Machine-learning estimates, not calculations

* molybdenite (MoS2) in P63/mmc, vacancy on the molybdenum site beside substitutional magnesium on the molybdenum sublattice: ML-predicted HSE06 reaction energy gain for Mg_Mo(-2) + v_Mo(-1) → Mg_Mo–v_Mo(-3) 0.74 eV
* polar orthorhombic HfO2, Al_Hf-Cu_i complex: ML-HSE06 (remark: shallow levels aren't counted) ε(-2/-4) above the valence band maximum 6.03 eV
* C-type Y2O3, single In atom replacing Y immediately neighbouring substitutional Si on the Y site: ML-estimated HSE06 (remark: shallow levels aren't counted) -2/-3 thermodynamic level (from VBM) 5.39 eV
* 4H-SiC, complex of a single Cu interstitial and a single Te atom replacing C at nearest-neighbour separation: surrogate HSE06 pair binding energy at total charge +3 -0.71 eV